| Compound | Space group | Method | Rate of change of the band gap with pressure [meV/GPa] |
|---|---|---|---|
| tetragonal Ga₁₆CON₁₄ | P4̄m2, No. 115 | ML-r2SCAN | 33 |
| cubic BaGe₂Se₅ | Fd3̄m, No. 227 | ML-r²SCAN+rVV10 | -72 |
| monoclinic V₂ZnCaO₇ | P2/c, No. 13 | ML-r2SCAN | -12 |
| cubic ordered Al₀.₇₅Ga₀.₂₅P | P4̄3m, No. 215 | ML-r2SCAN | -16 |